compound & functional & remark & result \\
\hline
melt-quenched amorphous As$_{58}$Te$_{34}$Ge$_8$ & ML-DFT-HSE06 & a learned potential made the glass & estimated electronic band gap ignoring tail states 1.5 eV \\
melt-quenched amorphous As$_{91}$Al$_9$ & ML-DFT-HSE06 & a learned potential made the glass & estimated electronic band gap ignoring tail states 1.9 eV \\
amorphous Si86Sc14 oxynitride with 23% N & ML-DFT-HSE06 & a learned potential made the glass & estimated E$_g$ (with band tails) 4.5 eV \\
melt-quenched amorphous Si$_{0.74}$Ta$_{0.26}$O$_{1.13}$N$_{0.67}$ & ML-DFT-r2SCAN & a learned potential made the glass & estimated E$_g$ (with band tails) 2.4 eV \\
melt-quenched amorphous As$_{25}$Te$_{75}$ & ML-DFT-HSE06 & a learned potential made the glass & estimated electronic band gap ignoring tail states 1.2 eV \\
amorphous La51Si26Ta23 oxide & ML-DFT-HSE06 & a learned potential made the glass & estimated E$_g$ (with band tails) 5.3 eV \\
melt-quenched amorphous Y$_{0.77}$Si$_{0.23}$O$_{1.02}$N$_{0.4}$ & ML-DFT-HSE06 & a learned potential made the glass & estimated E$_g$ (with band tails) 3.8 eV \\
melt-quenched amorphous Se$_{74}$Si$_{19}$Sb$_7$ & ML-DFT-HSE06 & a learned potential made the glass & estimated electronic band gap ignoring tail states 2.4 eV \\
melt-quenched amorphous TiO$_2$-La$_2$O$_3$-GeO$_2$ (molar ratio 56.5:17.6:25.9) & ML-DFT-HSE06 & a learned potential made the glass & estimated E$_g$ (with band tails) 4.5 eV \\
melt-quenched amorphous Sc$_2$O$_3$-SiO$_2$ (molar ratio 58.7:41.3) & ML-DFT-HSE06 & a learned potential made the glass & estimated E$_g$ (with band tails) 5.4 eV \\
melt-quenched amorphous Te$_{47}$Sb$_{20}$Ga$_{15}$As$_{13}$Se$_5$ & ML-DFT-HSE06 & a learned potential made the glass & estimated electronic band gap ignoring tail states 1.4 eV \\
melt-quenched amorphous SiO$_2$-Y$_2$O$_3$-MgO (molar ratio 59.6:24.2:16.1) & ML-DFT-HSE06 & a learned potential made the glass & estimated E$_g$ (with band tails) 5.6 eV \\
melt-quenched amorphous Sb$_{54}$Te$_{24}$S$_{22}$ & ML-DFT-HSE06 & a learned potential made the glass & estimated electronic band gap ignoring tail states 1.3 eV \\
melt-quenched amorphous SiO$_2$-Al$_2$O$_3$-Ta$_2$O$_5$ (molar ratio 75:20:5) & ML-DFT-HSE06 & a learned potential made the glass & estimated E$_g$ (with band tails) 5.4 eV \\
melt-quenched amorphous SiO$_2$-Sc$_2$O$_3$-Y$_2$O$_3$ (molar ratio 63:26:11) & ML-DFT-HSE06 & a learned potential made the glass & estimated E$_g$ (with band tails) 5.6 eV \\
melt-quenched amorphous Si$_{88}$As$_{12}$ & ML-DFT-HSE06 & a learned potential made the glass & estimated electronic band gap ignoring tail states 2.0 eV \\
amorphous Al44Mg42Sb14 oxide & ML-DFT-HSE06 & a learned potential made the glass & estimated E$_g$ (with band tails) 4.4 eV \\
melt-quenched amorphous S$_{65}$As$_{22}$Sb$_{13}$ & ML-r2SCAN+D3 & a learned potential made the glass & estimated electronic band gap ignoring tail states 1.9 eV \\
amorphous Al65Sb35 oxynitride with 40% N & ML-DFT-r2SCAN & a learned potential made the glass & estimated E$_g$ (with band tails) 2.2 eV \\
melt-quenched amorphous Ge$_{47}$S$_{22}$Te$_{16}$Sb$_{15}$ & ML-DFT-HSE06 & a learned potential made the glass & estimated electronic band gap ignoring tail states 1.4 eV \\
melt-quenched amorphous Ti$_{0.53}$Si$_{0.42}$Sr$_{0.05}$O$_{1.42}$N$_{0.35}$ & ML-DFT-HSE06 & a learned potential made the glass & estimated E$_g$ (with band tails) 3.2 eV \\
amorphous Mg65As20Sc15 oxide & ML-DFT-r2SCAN & a learned potential made the glass & estimated E$_g$ (with band tails) 3.6 eV \\
melt-quenched amorphous Te$_{91}$Sb$_9$ & ML-r2SCAN+D3 & a learned potential made the glass & estimated electronic band gap ignoring tail states 0.9 eV \\
amorphous Ba65Sc19As16 oxide & ML-DFT-HSE06 & a learned potential made the glass & estimated E$_g$ (with band tails) 4.2 eV \\
melt-quenched amorphous S$_{64}$As$_{24}$Te$_{12}$ & ML-DFT-HSE06 & a learned potential made the glass & estimated electronic band gap ignoring tail states 2.3 eV \\
melt-quenched amorphous Te$_{54}$Cu$_{24}$Se$_{22}$ & ML-r2SCAN+D3 & a learned potential made the glass & estimated electronic band gap ignoring tail states 1.1 eV \\
amorphous Ti52Ge48 oxide & ML-DFT-HSE06 & a learned potential made the glass & estimated E$_g$ (with band tails) 4.3 eV \\
melt-quenched amorphous SiO$_2$-Al$_2$O$_3$-La$_2$O$_3$ (molar ratio 74.2:20.8:5) & ML-DFT-r2SCAN & a learned potential made the glass & estimated E$_g$ (with band tails) 4.3 eV \\
melt-quenched amorphous Ti$_{0.49}$Si$_{0.45}$Ta$_{0.06}$O$_{1.12}$N$_{0.6}$ & ML-DFT-HSE06 & a learned potential made the glass & estimated E$_g$ (with band tails) 2.9 eV \\
amorphous As55Y38Al7 oxynitride with 8% N & ML-DFT-r2SCAN & a learned potential made the glass & estimated E$_g$ (with band tails) 3.4 eV \\
amorphous La56Si33Y6Al5 oxynitride with 15% N & ML-DFT-r2SCAN & a learned potential made the glass & estimated E$_g$ (with band tails) 3.5 eV \\
amorphous Ti65Ta25Si10 oxide & ML-DFT-r2SCAN & a learned potential made the glass & estimated E$_g$ (with band tails) 3.0 eV \\